Surrogate-model predictions

According to ML-predicted HSE06, a defect pair of Ba at the In position and a Ga antisite on the Zn site (BaIn–GaZn) in indium gallium zinc oxide (P2/m) (an ordered alloy) (remark: shallow levels aren't counted) has a transition level above valence band (+2/+1) of 0.18 eV.
At the surrogate HSE06 level, a defect pair of P at the O position and the Zn self-interstitial (P<sub>O</sub>–Zn<sub>i</sub>) in zinc monoxide (remark: shallow levels aren't counted) shows a transition level above valence band (+3/+2) of 0.14 eV.
At the ML-HSE06 level, a defect pair of I at the N position and a N monovacancy (IN–VN) in gallium mononitride (remark: shallow levels aren't counted) shows a transition level above valence band (+1/0) of 3.07 eV.
According to surrogate HSE06, a defect pair of La at the Hf position and the O self-interstitial (La<sub>Hf</sub>–O<sub>i</sub>) in monoclinic hafnium(IV) oxide (P2<sub>1</sub>/c) (remark: shallow levels aren't counted) has a transition level above valence band (+2/+1) of 0.45 eV.
At the ML-HSE06 level, Ta on Al's site next to interstitial Ni in wurtzite AlN (P63mc) (remark: shallow levels aren't counted) shows a transition level above valence band (+3/+2) of 1.09 eV.
According to ML-estimated HSE06, a defect pair of Cl at the S position and Cl at an interstitial site (Cl<sub>S</sub>–Cl<sub>i</sub>) in 2H-moly disulfide (remark: shallow levels aren't counted) has a transition level above valence band (+2/+1) of 0.33 eV.
According to ML-HSE06, C on As's site next to interstitial Cl in zinc-blende GaAs (F-43m) (remark: shallow levels aren't counted) has a transition level above valence band (0/-1) of 1.17 eV.
At the ML-estimated HSE06 level, In on Ge's site next to a vacancy of Ge in rutile GeO2 (P42/mnm) (remark: shallow levels aren't counted) shows a transition level above valence band (0/-1) of 1.05 eV.